Estimates, from a fitted model

Columns: ML-estimated band gap [electron volts]; ML-estimated bulk modulus [GPa]; ML-estimated dielectric constant; ML-estimated highest zone-center phonon frequency [cm⁻¹]; ML-estimated total thermal conductivity [W/(cm K)]
InH2C6O4I4N2 = 2.5 9.2 5.3 3084 0.0157
indium gallium antimonide In$_{0.1}$Ga$_{0.9}$Sb = 0.63 55 16.2 227 0.100
barium phosphide Ba$_5$P$_3$ (P6$_3$/mcm) = 0.9 33.3 22.3 226 0.0092
Bi$_4$S$_5$Br$_2$ = 1.5 29.7 53 297 0.0073
Tl$_2$LaAs$_2$O$_7$ = 3.7 51 17.9 843 0.0113
Te$_{0.95}$S$_{0.05}$ = 0.42 19.9 40.9 199 0.0132
Sb$_{1.9}$Cr$_{0.1}$Te$_3$ = 0.26 35.3 163 172 0.0104
lanthanum chromium lead oxide LaCr$_{0.95}$Pb$_{0.05}$O$_3$ (Pnma) = 2.9 186 25.1 714 0.0426
Rb$_9$Bi$_{13}$Se$_{22.56}$O$_{1.44}$ = 0.9 29.8 43.7 261 0.00473
Ba0.95Ca0.05YC4N7 (P63mc) = 4.5 63 8.8 2259 0.0306
Cu$_2$Zn$_{0.65}$Mg$_{0.35}$SnS$_4$ = 1.5 70 10.2 386 0.0246
ScAs$_2$O$_4$Cl = 3.7 30.0 11.6 795 0.0222
Bi$_4$PdSe$_{3.06}$S$_{0.94}$O$_{12}$ = 2.0 45.7 18.5 953 0.0118
GeP2Se6 = 1.9 17.3 11.3 470 0.0160
Tm$_2$(MoO$_4$)$_3$ = 3.5 58 9.5 971 0.0253
Li$_8$CeO$_{5.52}$S$_{0.48}$ = 3.7 78 11.8 696 0.0355
BaNdCuS3 = 2.2 56 13.9 284 0.0115
calcium barium chromium oxide Ca$_{0.8}$Ba$_{0.2}$CrO$_4$ = 2.5 69 8.1 948 0.0385
NdMgPO = 2.2 94 18.3 446 0.0432
K$_2$SnNa$_2$S$_{3.88}$Te$_{0.12}$ = 2.7 19.4 8.6 367 0.0088
zinc aluminum gallium oxide ZnAl$_{0.49}$Ga$_{1.51}$O$_4$ = 4.9 199 9.7 723 0.082
NaCa10MnNb6O26 = 3.0 128 23.9 828 0.0218
silver platinum iodide Ag$_2$PtI$_4$ = 1.5 18.8 9.5 185 0.00403
cesium samarium cadmium sulfide CsSmCdS$_3$ = 3.1 29.0 11.4 307 0.0102
sodium zinc phosphide Na$_4$ZnP$_2$ = 1.7 26.8 9.3 389 0.0231
Hg$_{0.95}$N$_{0.05}$Cl = 3.2 22.2 15.8 371 0.00451
InSb$_{0.7}$P$_{0.3}$ = 0.29 54 16.0 297 0.052
Sr2BaCu2(ClO)2 = 2.8 54 13.0 445 0.0126
iron manganese sulfide Fe$_{0.24}$Mn$_{0.76}$S = 2.1 59 12.5 339 0.0270
K$_2$Sn(AsO$_3$)$_2$ = 3.8 44.3 9.6 783 0.0212
NdTm3S6 = 2.3 79 17.3 343 0.0155
potassium aluminum gallium telluride KAl$_{6.9}$Ga$_{0.1}$Te$_{11}$ = 2.0 23.1 10.2 398 0.0112